ML estimates (not simulated directly):

When a neutral Au vacancy defect in LaAu$_{2}$Si$_{2}$ (I4/mmm) (under gold-rich conditions) is calculated with ML-r2SCAN meta-GGA, the formation energy is 0.93 eV.